tetragonal AlZr2Ge2 (space group P4/mbm) by ML-r2SCAN => shear modulus 58 GPa